These calculated values have been blurred a little, so none is exact

The Ga-Hf pair (GaAl–HfAl) in 2H-AlN was studied in approximate HSE06, where its transition level above valence band (0/-1) equals 4.75 eV.
The B-C pair (BSi–CN) in beta-Si3N4 [P63/m] was studied in approximate HSE06, where its transition level above valence band (+2/+1) equals 0.64 eV.